Predictions of a model fitted to DFT for real and hypothetical materials

SrYCuSe2S [Cmcm] was studied in ML-HSE06, where its ε_inf equals 6.18.
Within ML-r2SCAN with hybrid band edges, the a-Ga₀.₈Ti₀.₂O₁.₆/GaN insulator-semiconductor interface (remark: a learned potential made the glass; this method failed a lab check) is found to have a conduction band offset (barrier for electrons) of 0.94 eV.
Within ML-r2SCAN with hybrid band edges, the a-Si₀.₉Al₀.₁O₁.₁₉N₀.₅₁/Ge insulator-semiconductor interface (remark: a learned potential made the glass; this method failed a lab check) is found to have a conduction band offset (barrier for electrons) of 3.78 eV.
Within ML-r2SCAN, Ba2O(SnO3) [P212121] is found to have an ε_inf of 3.79.
Sr₄GeN₄ [C2/c] was studied in ML-r2SCAN, where its r2SCAN electronic dielectric constant equals 5.64.
Within ML-r2SCAN, Ru3Nb on amorphous ZrO2 (remark: a learned potential made the glass; this method failed a lab check) is found to have an eWF of 4.29 eV.
A single K ↔ Se site swap in K₂TeSe₃ [P2₁3] (charge: 0) was studied in ML-r2SCAN+rVV10, where its E_f (close antisite pair) equals 2.39 eV.
Within ML-r2SCAN+rVV10, amorphous Mo54Ga46 oxide (remark: a learned potential made the glass) is found to have a Young's modulus E of 48.5 GPa.
amorphous Zn45Si34W21 oxide was studied in ML-r2SCAN+rVV10 (remark: a learned potential made the glass), where its Young's modulus E equals 58 GPa.
the CsCoO₂ (0001) surface [P3₁21] was studied in ML-r2SCAN, where its ionization energy equals 2.61 eV.
LiHf₄Se₈ [R3̄m] was studied in ML-r2SCAN+rVV10, where its bulk modulus K equals 38.7 GPa.
KMgF₃(110)/InGaAs₂(112) [zincblende (110)] was studied in ML-r2SCAN+rVV10 with HSE06 band edges, where its barrier height for holes going from KMgF₃ to InGaAs₂ equals -6.46 eV.
Within ML-r2SCAN, Yb₂Pd₂Al [P4/mbm] is found to have a shear modulus of 32.9 GPa.
NbC on Si(110) was studied in ML-r2SCAN, where its energy per unit interface area equals 0.70 J/m^2.
Within ML-r2SCAN, NaScSe2 [Fd-3m] is found to have an ε_inf of 6.37.
Ba6Pt2V [P-31m] was studied in ML-r2SCAN, where its bulk modulus K equals 14.2 GPa.
Se in dilute solid solution in fcc metallic rhodium was studied in ML-r2SCAN, where its dissolution energy from the elemental solute equals 1.02 eV.
the defect chalcopyrite mercury indium selenide (123) surface (from the bulk band edges) was studied in ML-HSE06, where its ionization energy equals 6.41 eV.
Within ML-r2SCAN+rVV10 with HSE06 band edges, MgNb₂O₆(100)/ScAl₃N₄(010) [wurtzite (11-20)] is found to have a barrier height for holes going from MgNb₂O₆ to ScAl₃N₄ of -1.96 eV.
the Zr-terminated orthorhombic perovskite-type CaZrO₃(010)/Tl(0001) interface was studied in ML-r2SCAN+rVV10 with HSE06 band edges, where its electron Schottky barrier equals 1.99 eV.
C₆H₈IN₃O₂ [P1̄] was studied in ML-HSE06, where its predicted VBM–CBM gap equals 3.45 eV.
Li₂O-BaO glass (molar ratio 68.1:31.9) was studied in ML-r2SCAN (remark: a learned potential made the glass), where its low-frequency dielectric constant equals 11.6.
the ilmenite-type MgTiO₃(101̄4)/AgMg(110) interface was studied in ML-r2SCAN+rVV10 with HSE06 band edges, where its electron Schottky barrier equals 0.80 eV.
Li₅Ni₃Mg₂O₁₀ [P1̄] was studied in ML-r2SCAN+U, where its valence-band hole effective mass equals 4.1 m_e.